compound; theory; electron barrier [eV]
LiF(001)/Ta(110) interface; ML-r2SCAN+rVV10 with HSE06 band edges; 5.0
KCl(110)/Re(0001) interface; ML-r2SCAN+rVV10 with HSE06 band edges; 2.5
NaCl(001)/Os(0001) interface; ML-r2SCAN+rVV10 with HSE06 band edges; 3.3
Y₂O₃(110)/Pt(001) interface; ML-r2SCAN+rVV10 with HSE06 band edges; 3.0
AlN(11−20)/Co(0001) interface; ML-r2SCAN+rVV10 with HSE06 band edges; 2.9
CuAu(101) on ZnWO4(010) (wolframite structure); ML-r2SCAN+rVV10 with HSE06 band edges; 0.9
Ca-terminated CaSnO₃(010)/Co(0001) interface; ML-r2SCAN+rVV10 with HSE06 band edges; 0.5
Au(001) on ThO2(110) (fluorite structure); ML-r2SCAN+rVV10 with HSE06 band edges; 4.0
Os(0001) on HfGeO4(112) (scheelite structure); ML-r2SCAN+rVV10 with HSE06 band edges; 2.9
CuPd(110) on SiO2(0001) (quartz structure); ML-r2SCAN+rVV10 with HSE06 band edges; 2.6
CaTiO₃(100)/NiAl(110) interface; ML-r2SCAN+rVV10 with HSE06 band edges; 0.1
Mg(0001) on Li2SiO3(100) (lithium metasilicate structure); ML-r2SCAN+rVV10 with HSE06 band edges; 2.5
MgGa₂O₄(001)/Sb(0001) interface; ML-r2SCAN+rVV10 with HSE06 band edges; 1.9
Ti(0001) on ZrO2(−111) (baddeleyite structure); ML-r2SCAN+rVV10 with HSE06 band edges; 1.0
baddeleyite-structured HfO₂(111)/TiN(001) interface; ML-r2SCAN+rVV10 with HSE06 band edges; 1.0
rutile-structured GeO₂(100)/Cr(110) interface; ML-r2SCAN+rVV10 with HSE06 band edges; 0.2
BaWO₄(001)/Bi(0001) interface; ML-r2SCAN+rVV10 with HSE06 band edges; 2.4
SrSnO₃(001)/Ir(001) interface; ML-r2SCAN+rVV10 with HSE06 band edges; 0.7
KBr(110)/Zn(0001) interface; ML-r2SCAN+rVV10 with HSE06 band edges; 2.5
Zn(0001) on GaPO4(01−12) (berlinite structure); ML-r2SCAN+rVV10 with HSE06 band edges; 2.1
KBr(110)/CuPd(110) interface; ML-r2SCAN+rVV10 with HSE06 band edges; 2.4
La-terminated La₂SiO₅(010)/Sb(0001) interface; ML-r2SCAN+rVV10 with HSE06 band edges; 3.1
ZnTiO₃(10−14)/Zn(0001) interface; ML-r2SCAN+rVV10 with HSE06 band edges; 0.9
Nb₂O₅(111)/Y(0001) interface; ML-r2SCAN+rVV10 with HSE06 band edges; 0.3